Estimated by a model fitted to DFT

{"formula": "rock-salt MgO", "case": "La on the Mg site next to a Zr_Mg substitution", "xc": "surrogate HSE06", "binding energy of the +2 complex [eV]": -0.32}
{"formula": "zinc-blende GaAs", "case": "Ta in place of one Ga atom beside Se in place of one As atom", "xc": "ML-predicted HSE06", "binding energy (positive if they attract) (Se_As(+1) + Ta_Ga(+1) → Se_As–Ta_Ga(+2)) [eV]": -0.25}
{"formula": "Ga2O3", "sg": "C2/m", "case": "Br on O moving with a neighbouring V_O in the +3 charge state, β-phase", "xc": "estimated HSE06", "migration energy [eV]": 2.23}
{"formula": "zinc-blende InP", "case": "Li_In-Sr_In complex", "xc": "ML-HSE06", "binding energy of the complex formed via Li_In(-1) + Sr_In(+1) → Li_In–Sr_In(0) [eV]": 1}
{"formula": "InGaZnO4", "sg": "P2/m", "case": "complex of In in place of one O atom and a Mn_Ga substitution, an ordered alloy", "xc": "estimated HSE06", "binding energy of the complex formed via In_O(0) + Mn_Ga(0) → In_O–Mn_Ga(0) [eV]": 1.01}
{"formula": "Y3Al5O12", "sg": "Ia-3d", "case": "I_O–V_O pair with charge +3, garnet", "xc": "ML-HSE06", "migration enthalpy [eV]": 2.59}
{"formula": "beta-Si3N4", "sg": "P63/m", "case": "sodium replacing a silicon atom next to phosphorus on the silicon site", "xc": "estimated HSE06", "remark": "shallow levels aren't counted", "transition level for -2/-4 relative to the VBM [eV]": 5.34}
{"formula": "monoclinic ZrO2", "case": "Cl interstitial and Mo at a site normally held by Zr on neighbouring sites", "xc": "ML-predicted HSE06", "defect-pair binding energy for Mo_Zr(0) + Cl_i(-1) → Mo_Zr–Cl_i(-1) [eV]": 0.39}
{"formula": "bixbyite In2O3", "case": "nearest-neighbour configuration of the N_O substitutional defect and one C atom in an interstitial position", "xc": "ML-estimated HSE06", "remark": "shallow levels aren't counted", "transition level below conduction band (+5/+3) [eV]": 2.6}
{"formula": "c-Si", "case": "Co_i interstitial next to a Na_i interstitial", "xc": "ML-predicted HSE06", "remark": "shallow levels aren't counted", "location of ε(+1/0) above the valence band edge [eV]": 1.02}
{"formula": "monoclinic HfO2", "case": "boron replacing a hafnium atom next to a S_O substitution", "xc": "ML-estimated HSE06", "pair binding energy (B_Hf(-2) + S_O(0) → B_Hf–S_O(-2)) [eV]": 1.85}
{"formula": "fluorite CaF2", "case": "complex of Sc replacing a Ca atom and a H atom at an interstitial site", "xc": "ML-estimated HSE06", "binding energy for Sc_Ca(0) + H_i(-1) → Sc_Ca–H_i(-1) [eV]": 0.38}
{"formula": "wurtzite AlN", "case": "single Co interstitial adjacent to one In atom in place of a host Al atom", "xc": "surrogate HSE06", "binding energy (positive if they attract) (In_Al(0) + Co_i(-1) → In_Al–Co_i(-1)) [eV]": 0.47}
{"formula": "tetragonal SrTiO3", "sg": "I4/mcm", "case": "Sn substituting for Sr adjacent to substitutional Li on the Ti site", "xc": "estimated HSE06", "charge-neutral pair binding energy [eV]": 4.06}
{"formula": "zinc-blende ZnS", "sg": "F-43m", "case": "one Y atom in place of a host Zn atom paired with Ag on the Zn sublattice at nearest-neighbour distance", "xc": "ML-HSE06", "binding energy of the +1 complex [eV]": 0.18}
{"formula": "GaP", "sg": "F-43m", "case": "interstitial strontium diffusion, zinc-blende, charge +2", "xc": "surrogate HSE06", "migration barrier [eV]": 1.51}
{"formula": "diamond", "case": "Zn_C bound to a nearest-neighbour C vacancy with charge +2", "xc": "estimated HSE06", "migration energy [eV]": 6.85}
{"formula": "litharge-type SnO", "case": "complex of lithium on the tin site and an extra, interstitial nitrogen atom", "xc": "ML-predicted HSE06", "binding energy of the complex formed via Li_Sn(-1) + N_i(+1) → Li_Sn–N_i(0) [eV]": 1.01}
{"formula": "rutile GeO2", "case": "nearest-neighbor pair of a Be_Ge substitution and As replacing an O atom", "xc": "ML-estimated HSE06", "binding energy associated with As_O(0) + Be_Ge(-2) → As_O–Be_Ge(-2) [eV]": 0.62}
{"formula": "wurtzite GaN", "sg": "P63mc", "case": "As at a Ga site paired with a Ga interstitial", "xc": "estimated HSE06", "remark": "shallow levels aren't counted", "transition level above valence band (+3/+1) [eV]": 1.79}
{"formula": "hafnon, HfSiO4", "case": "Al_int in charge state -1", "xc": "ML-estimated HSE06", "migration barrier [eV]": 1.1}
{"formula": "bixbyite Y2O3", "case": "substitutional K on the Y site adjacent to the Li_Y substitutional defect", "xc": "estimated HSE06", "binding energy (positive if they attract) (K_Y(0) + Li_Y(+1) → K_Y–Li_Y(+1)) [eV]": 1.6}
{"formula": "4H-SiC", "case": "substitutional Sn on the Si sublattice beside a B_C substitution", "xc": "ML-estimated HSE06", "remark": "shallow levels aren't counted", "thermodynamic 0/-1 level above the valence band [eV]": 0.93}
{"formula": "bulk 2H-WS2", "case": "nearest-neighbor pair of a Si_W substitution and substitutional C on the S sublattice", "xc": "surrogate HSE06", "remark": "shallow levels aren't counted", "transition level above valence band (0/-1) [eV]": 0.36}